{"compound": "a-Al16.2Si15.1Zr7.3O46.1N15.4", "method": "ML-DFT-r2SCAN", "remark": "a learned potential made the glass", "per-atom formation energy [eV per atom]": -2.6}
{"compound": "amorphous Si48Mg35Y17 oxynitride with 23% N", "method": "ML-DFT-r2SCAN", "remark": "a learned potential made the glass", "per-atom formation energy [eV per atom]": -2.6}
{"compound": "a-Si27.2Ta8.6O41.1N23.1", "method": "ML-DFT-r2SCAN", "remark": "a learned potential made the glass", "per-atom formation energy [eV per atom]": -2.1}
{"compound": "a-Al-Y-Si-Sc-O (cation ratio Al:Y:Si:Sc = 73:12:11:4)", "method": "ML-DFT-r2SCAN", "remark": "a learned potential made the glass", "per-atom formation energy [eV per atom]": -3.2}